Machine-learning estimates for known or invented materials (not simulated directly).

1. La4O4Se3 [Amm2]: ML-r²SCAN largest longitudinal e 1.08 C/m²
2. Nb2Mn2In [P4/mbm]: ML-r²SCAN permittivity at 633 nm (ε1) 3.1
3. Y$_{2}$GeS$_{5}$ [P2$_{1}$/c]: ML-r²SCAN shifted to the HSE06 gap predicted onset above band gap 0.189 eV
4. Ag$_{3}$Ge [Imm2]: ML-r²SCAN states at Fermi level 0.273 per eV per atom
5. BaSr$_{2}$Ge$_{4}$Pd$_{2}$Pt [P4/mmm]: ML-r²SCAN cohesive energy with spin-orbit coupling 4.17 eV/atom
6. O14H9F3N3 [P-1]: ML-r²SCAN+rVV10 shifted to the HSE06 gap onset of direct absorption at 10 per μm 4.86 eV
7. HfCo$_{4}$Rh [F$\bar{4}$3m]: ML-r²SCAN predicted band gap with spin-orbit coupling 0.00 eV
8. Os(0001)/NaCl(001): ML-r²SCAN+rVV10 spacing 2.80 Å